Approximate values from a learned model for known or invented materials.

[ML-HSE06] Cu5Ag5SeSF10 in #12: predicted band gap = 0.04 eV
[ML-r²SCAN] YMn3Cu2 intermetallic in #139: shear modulus G = 46.3 GPa
[ML-r2SCAN with HSE06 band edges] TbPO4 in #152, vacant O site (Va_O), in the growth that favours it most (remark: further charges may be stable): ΔH_f (E_F = E_VBM + E_g/2) = 1.28 eV
[ML-GW (G0W0 from r2SCAN)] Mg28Mn5Fe2WO38 in #40: predicted band gap = 2.41 eV
[ML-r²SCAN] Ra2Na3InGa2O7 in #1: electron effective mass = 0.98 m_0
[ML-r²SCAN] ZrRhH3 in Pm-3m: predicted band gap = 0.00 eV
[ML-r²SCAN] ZnCo3 intermetallic in #225, Co–Zn antisite pair, charge: 0: site-exchange energy for two neighboring atoms = 0.00 eV
[ML-r2SCAN+rVV10 with HSE06 band edges] 1L arsenene supported on Sc(0001) (remark: this method failed a lab check): Φ_Bn = 1.18 eV
[ML-r2SCAN+rVV10] a-SnO2-ZnO-ZrO2 (molar ratio 53:39:8) (remark: a learned potential made the glass): E_form = -1.87 eV per atom
[ML-r²SCAN] Sr2GeO3F2 (120) surface in #87: surface energy γ = 0.76 J/m2
[ML-r²SCAN] SrPdZr2 intermetallic in #63, neutral vacant Sr site (Va_Sr), Sr-rich: formation enthalpy = 2.04 eV
[ML-r²SCAN] La2Cu7Rh3 intermetallic in #212: predicted band gap = 0.00 eV
[ML-r²SCAN] titanium manganese boride (TiMnB) in #194, (11-28) face: vacuum work function = 3.98 eV
[ML-r²SCAN] Mg2Ag4Ga intermetallic in #1: E_form = -0.10 eV per atom
[ML-r2SCAN+rVV10] CsSi in I-42m, (001) surface: IP = 2.07 eV
[ML-HSE06] W2Se3S in #156, F substituting for S (F_S) (remark: further charges may be stable): transition level ε(+/0) measured from the VBM = 0.63 eV
[ML-r²SCAN] Ru in #225, dilute limit of Ga doping: solution energy relative to the elemental solute = -0.33 eV
[ML-r2SCAN+rVV10] potassium silver neodymium bromide (K2AgNdBr6) in #225, (111) face (remark: 4f levels left out): IP = 6.26 eV
[ML-r²SCAN] MoCo4Pt4 intermetallic in #139: plasma energy ħω_p = 4.21 eV
[ML-r2SCAN+rVV10 with HSE06 band edges] ScAl3(111) (Pm-3m)/Si(110) (Fd-3m) contact (remark: this method failed a lab check): Φ_Bn = 0.46 eV
[ML-r2SCAN+rVV10] 1L MoSSe (S side down) supported on Cu3Au(111): unrelaxed W_sep = 0.85 J/m2
[ML-HSE06] calcium lead phosphide (CaPb2P2) in #217: optical permittivity ε_opt = 14.4
[ML-r2SCAN+rVV10] Tl2CdI2Cl2 in #139: effective mass of holes = 1.05 m_0
[ML-PBEsol + spin-orbit coupling] strontium copper arsenide (SrCu2As2) in #139: bulk resistivity at room temperature = 42.7 micro-ohm cm